barium in platinum at 750 K
functional: ML-r²SCAN
ΔG$_{seg}$ at grain boundaries: -1.93 eV

Cr in Ru at 800 K
functional: ML-r²SCAN
ΔG$_{seg}$ at grain boundaries: -0.18 eV

tin in gold at 550 K
functional: ML-r²SCAN
ΔG$_{seg}$ at grain boundaries: -0.34 eV

bromine in copper at 800 K
functional: ML-r²SCAN
ΔG$_{seg}$ at grain boundaries: -1.10 eV

sulfur in aluminum at 850 K
functional: ML-r²SCAN
ΔG$_{seg}$ at grain boundaries: -1.02 eV

titanium in nickel at 550 K
functional: ML-r²SCAN
ΔG$_{seg}$ at grain boundaries: -0.41 eV

bismuth in platinum at 450 K
functional: ML-r²SCAN
ΔG$_{seg}$ at grain boundaries: -0.74 eV

titanium in iridium at 850 K
functional: ML-r²SCAN
ΔG$_{seg}$ at grain boundaries: -0.20 eV